Estimates for ideal, clean interfaces

crystal, method, remark, result
F-43m SiC(100) on Fm-3m NaF(100), ML-r²SCAN+rVV10, -, work of separation (WoS) 1.03 J m-2
Fd-3m TiW(100) [bcc (100)] on P4mm PbTiO3(100), ML-r²SCAN+rVV10, this method failed a lab check: work of separation, work of separation (WoS) 2.82 J m-2
Pnma Cr3C2(001) on I-42d CuAlS2(101), ML-r²SCAN+rVV10, this method failed a lab check: work of separation, work of separation (WoS) 2.09 J m-2
orthorhombic Hf3AlN (001) grown on fcc Pd (111), ML-r²SCAN+rVV10, -, work of separation (WoS) 4.81 J m-2
P-31c Ti3O(0001) on Pm-3m MgAu(111), ML-r²SCAN+rVV10, -, work of separation (WoS) 3.2 J m-2
tetragonal W2B (001) grown on tetragonal ZnSnP2 (100), ML-r²SCAN+rVV10, this method failed a lab check: work of separation, work of separation (WoS) 3.36 J m-2
Pt (001)/B-ended VB2 (0001) interface, ML-r²SCAN+rVV10, "this method has passed no lab check, and failed one on pairs that react", interfacial cleavage energy 4.43 J m-2
tetragonal MgSiAs2 (101) grown on cubic CuI (110), ML-r²SCAN+rVV10, -, work of separation (WoS) 0.49 J m-2
hexagonal NiSb (10-10) grown on TaN (10-11) (P-62m), ML-r²SCAN+rVV10, -, work of separation (WoS) 1.57 J m-2
NiAl(110) on LiCl(110) (rock salt structure), ML-r²SCAN+rVV10, this method failed a lab check: a work of adhesion's change between two substrates, interfacial cleavage energy 0.36 J m-2
trigonal IrGe4 (10-10) grown on fcc Pt (100), ML-r²SCAN+rVV10, -, work of separation (WoS) 3.78 J m-2
body-centered tetragonal In (110) grown on TiSi2-type RuAl2 (001), ML-r²SCAN+rVV10, this method failed a lab check: work of separation, work of separation (WoS) 1.93 J m-2
tetragonal CoPt (100) grown on orthorhombic antiperovskite Ba3GeO (010), ML-r²SCAN+rVV10, this method failed a lab check: work of separation, work of separation (WoS) 1.5 J m-2
orthorhombic ThS2 (100) grown on cubic SrF2 (110), ML-r²SCAN+rVV10, -, work of separation (WoS) 0.28 J m-2
hexagonal Ti2InN (10-10) grown on tetragonal TiAl (001), ML-r²SCAN+rVV10, -, work of separation (WoS) 2.65 J m-2
trigonal SrGeTeO6 (11-22) grown on rhombohedral RbTmO2 (10-14), ML-r²SCAN+rVV10, -, work of separation (WoS) 0.91 J m-2